# Properties predicted by machine learning for real and hypothetical materials

Task: estimate the ML-r²SCAN result for Na₃AmF₈ (I4/mmm).
Answer: hole eff. mass 9.0 m0

Q: What does ML-r²SCAN give for TlMgPO₄ (C2/c)?
A: The hole eff. mass is 2.43 m0.

Q: What does ML-r2SCAN+U give for Ti₂Ga₆Cu₉O₂₂ (Fddd)?
A: The hole eff. mass is 5.7 m0.

Task: estimate the ML-r²SCAN result for Ti₂ZnSiO₇ (P1̄).
Answer: hole eff. mass 3.9 m0

Task: estimate the ML-r2SCAN+U+rVV10 result for Ni₃VO₅ (Pbcm).
Answer: hole eff. mass 6.4 m0

Task: estimate the ML model of a calculation of effective masses (r2SCAN on HSE06's structure, without spin-orbit coupling) result for SrErNi₂C₄ (P4₁).
Answer: ⟨mh*⟩ 2.08 m0

Task: estimate the ML-r²SCAN result for Na4PbO3 (Cc).
Answer: hole eff. mass 4.7 m0

Q: What does ML-r2SCAN+rVV10 give for K₄OF₂ (Pbam)?
A: The hole eff. mass is 8.5 m0.

Q: What does ML-r2SCAN+U give for K₃Ni₃IO₈ (R3m)?
A: The hole eff. mass is 8.8 m0.

Q: What does ML-r2SCAN+rVV10 give for Na₃GdBr₆ (R3)?
A: The hole eff. mass is 3.6 m0.

Task: estimate the ML-r2SCAN+rVV10 result for CsRbGe2Sb2 (P3m1).
Answer: hole eff. mass 0.35 m0

Q: What does ML-r2SCAN+U give for MgCoMo₂F₁₃ (C2/m)?
A: The hole eff. mass is 20.4 m0.